These calculated values have been blurred a little, so none is exact

With approximate HSE06, we obtain for Ti on Hf's site in HfO2 (Pca21) (remark: the host may rearrange around Ti_Hf(+2)) a transition level above valence band (+2/+1) of 0 eV.